Estimated by a model fitted to DFT

Hf2S (10-12) (P63/mmc) grown on PtCoO2 (01-12) (R-3m) by estimated r2SCAN+rVV10 -> work of separation per unit area 4 J m-2
CdSe (111)A (F-43m) grown on FeGa3 (111) (P42/mnm) by estimated r2SCAN+rVV10 -> work of separation per unit area 1.19 J m-2
CoSi2 (111) (Fm-3m) grown on PdTe2 (0001) (P-3m1) by estimated r2SCAN+rVV10 -> work of separation per unit area 1.03 J m-2
Pb (111) (Fm-3m) grown on KErS2 (10-11) (R-3m) by estimated r2SCAN+rVV10 (remark: this method failed a lab check: work of separation) -> work of separation per unit area 0.44 J m-2
Fe2B (101) (I4/mcm) grown on Si (100) (Fd-3m) by estimated r2SCAN+rVV10 (remark: this method failed a lab check: work of separation) -> work of separation per unit area 3.41 J m-2
MoN (11-20) (P63mc) grown on Hf (0001) (P63/mmc) by estimated r2SCAN+rVV10 -> work of separation per unit area 4.85 J m-2
P4/mmm MnPt(101) on Fm-3m Ca(100) by estimated r2SCAN+rVV10 -> work of separation per unit area 2.29 J m-2
Fm-3m Cu(110) on Fd-3m LaMg2(111) by estimated r2SCAN+rVV10 -> work of separation per unit area 2.59 J m-2
RuO2 (110) (P42/mnm) grown on NbTe4 (100) (P4/mcc) by estimated r2SCAN+rVV10 -> work of separation per unit area 0.81 J m-2
CuI (11-20) (P63mc) grown on Sr2SnS4 (100) (Ama2) by estimated r2SCAN+rVV10 -> work of separation per unit area 0.31 J m-2
Fe (100) (Im-3m) grown on Ag2BaSnSe4 (010) (I222) by estimated r2SCAN+rVV10 (remark: this method failed a lab check: work of separation) -> work of separation per unit area 1.86 J m-2
NiSi2 (111) (Fm-3m) grown on HfIr3 (100) (Pm-3m) by estimated r2SCAN+rVV10 -> work of separation per unit area 4.83 J m-2
P63/mmc Ti3Al(0001) on P63/mmc MgMoN2(0001) by estimated r2SCAN+rVV10 (remark: this method failed a lab check: work of separation) -> work of separation per unit area 2.19 J m-2
P-3m1 TiTe2(0001) on Fm-3m HfC(100) by estimated r2SCAN+rVV10 -> work of separation per unit area 0.78 J m-2
ScRh3 (110) (Pm-3m) grown on MoN (10-10) (P63mc) by estimated r2SCAN+rVV10 -> work of separation per unit area 3.74 J m-2
Zr3O (0001) (R-3c) grown on WSe2 (0001) (P63/mmc) by estimated r2SCAN+rVV10 (remark: this method failed a lab check: work of separation) -> work of separation per unit area 1.9 J m-2
BaZrO3 (110) (Pm-3m) grown on Cu2ZnSiTe4 (110) (I-42m) by estimated r2SCAN+rVV10 -> work of separation per unit area 0.82 J m-2
TiRu (110) (Pm-3m) grown on FePt (001) (P4/mmm) by estimated r2SCAN+rVV10 -> work of separation per unit area 4.81 J m-2
Co2FeAl (100) (Fm-3m) grown on Ti3InN (100) (Pm-3m) by estimated r2SCAN+rVV10 -> work of separation per unit area 5.53 J m-2
P63/mmc Dy(10-10) on Fm-3m BaF2(110) by estimated r2SCAN+rVV10 (remark: this method failed a lab check: work of separation) -> work of separation per unit area 0.89 J m-2
Mo2C (010) (Pbcn) grown on GeO2 (110) (P42/mnm) by estimated r2SCAN+rVV10 (remark: this method failed a lab check: work of separation) -> work of separation per unit area 2.11 J m-2
CoSn (10-10) (P6/mmm) grown on Cu3Sn (021) (Pmmn) by estimated r2SCAN+rVV10 -> work of separation per unit area 2.78 J m-2
Ir3Si (101) (I4/mcm) grown on CdBr2 (0001) (P63mc) by estimated r2SCAN+rVV10 (remark: this method failed a lab check: work of separation) -> work of separation per unit area 0.38 J m-2
ScB2 (0001) (P6/mmm) grown on TaB2 (10-11) (P6/mmm) by estimated r2SCAN+rVV10 -> work of separation per unit area 3.97 J m-2